Neural-network predictions for real and hypothetical materials

1. CuPd(110) bonded to NaTaO3(001): ML-r2SCAN+rVV10 with HSE06 band edges Schottky barrier to the conduction band 0.56 eV
2. Pb(001) bonded to NaF(110): ML-r2SCAN+rVV10 with HSE06 band edges Schottky barrier to the conduction band 3.68 eV
3. Cu(111) on InTaO4(−111) (wolframite structure): ML-r2SCAN+rVV10 with HSE06 band edges Schottky barrier to the conduction band 2.09 eV
4. Sc(0001) bonded to layered boron nitride-structured BN(0001): ML-r2SCAN+rVV10 with HSE06 band edges Schottky barrier to the conduction band 2.07 eV
5. Mo(110) bonded to WO3(−101): ML-r2SCAN+rVV10 with HSE06 band edges Schottky barrier to the conduction band -0.07 eV
6. CuZn(110) bonded to BeAl2O4(100): ML-r2SCAN+rVV10 with HSE06 band edges Schottky barrier to the conduction band 4.90 eV
7. TiAl(101) bonded to Bi2O3(010): ML-r2SCAN+rVV10 with HSE06 band edges Schottky barrier to the conduction band 0.91 eV
8. Hf(0001) bonded to MgCO3(10−14): ML-r2SCAN+rVV10 with HSE06 band edges Schottky barrier to the conduction band 2.07 eV
9. Ru(0001) on Li2O(110) (antifluorite structure): ML-r2SCAN+rVV10 with HSE06 band edges Schottky barrier to the conduction band 3.61 eV
10. RuAl(110) bonded to Si-ended La2SiO5(010): ML-r2SCAN+rVV10 with HSE06 band edges Schottky barrier to the conduction band 2.21 eV
11. Ni(001) on ZnO(11−20) (wurtzite structure): ML-r2SCAN+rVV10 with HSE06 band edges Schottky barrier to the conduction band 0.16 eV
12. Ni(111) bonded to CaCO3(10−14): ML-r2SCAN+rVV10 with HSE06 band edges Schottky barrier to the conduction band 3.71 eV
13. Rh(111) bonded to LaPO4(010): ML-r2SCAN+rVV10 with HSE06 band edges Schottky barrier to the conduction band 3.99 eV
14. Bi(0001) on AlN(11−20) (wurtzite structure): ML-r2SCAN+rVV10 with HSE06 band edges Schottky barrier to the conduction band 3.25 eV
15. Bi(0001) bonded to CaMoO4(112): ML-r2SCAN+rVV10 with HSE06 band edges Schottky barrier to the conduction band 0.67 eV
16. Co(0001) bonded to SrF2(111): ML-r2SCAN+rVV10 with HSE06 band edges Schottky barrier to the conduction band 3.45 eV